Read every value below as a machine-learned estimate of what the stated method would give, not as a calculation or measurement. Some random noise has been added.

ML-estimated HSE06 predicts the binding energy for a defect pair in SiGe, ordered as zinc blende (the real alloy is random) with Y at a site normally held by Si next to the Al-on-Si substitution (remark: all defects neutral) to be 0.5 eV.
Checked the ML-estimated HSE06 binding energy for an extra vanadium atom between lattice sites and B at a site normally held by Si on neighbouring sites in silicon (remark: all defects neutral) and got 1.6 eV.
Turning to the Zn interstitial trapped by a monovacancy with four As substituted in its first shell in germanium (remark: all defects neutral), the ML-estimated HSE06 interstitial-to-cluster binding energy amounts to 3.4 eV.
The capture energy (drop in energy on adding one neutral interstitial to the neutral cluster) for a complex of one vacancy and four N on adjoining lattice sites in silicon after capturing Cu at an interstitial site, according to ML-estimated HSE06, is 0.68 eV.
Applied to a pair of adjacent defects in SiGe, ordered as zinc blende (the real alloy is random) comprising a single S atom replacing Si and the In-on-Ge substitution, ML-estimated HSE06 gives the binding energy (drop in energy from two distant neutral defects to one neutral pair) as 2.1 eV.
Q: What is the ML-estimated HSE06 total binding energy for a vacant site bordered by two Sn and one Zn in substitutional positions in Ge (remark: all defects neutral)? A: about 2.6 eV.
In this work, the interstitial binding energy (relative to the existing neutral cluster and a distant neutral interstitial, positive if bound) for a monovacancy with three Zn substituted in its first shell in germanium after capturing the B_i defect at the ML-estimated HSE06 level is 3.21 eV.
The predicted binding energy (energy released when two neutral defects form a neutral pair) for the H interstitial next to Ag on the Si sublattice in SiGe, ordered as zinc blende (the real alloy is random), using ML-estimated HSE06, is 1.3 eV.
With exchange and correlation described by ML-estimated HSE06, the interstitial binding energy (relative to the existing neutral cluster and a distant neutral interstitial, positive if bound) for an extra H atom between lattice sites added to the vacancy-centred N2V cluster in silicon is about 2.4 eV.
Using ML-estimated HSE06, we find that the defect-pair binding energy for an extra Cl atom between lattice sites directly beside a single Cl interstitial in Si (Fd-3m) (remark: all defects neutral) is 0.3 eV.
Using ML-estimated HSE06, we find that the pair stabilization energy (energy saved by combining two neutral defects into a neutral complex) for the Mg-on-Si substitution immediately neighbouring Sc on the Ge sublattice in SiGe (F-43m) is 1.8 eV.
Modelling the Fe interstitial in the first coordination shell of Pd at a site normally held by Ge in SiGe, ordered as zinc blende (the real alloy is random) with ML-estimated HSE06, one finds that the neutral complex binding energy is 1.8 eV.
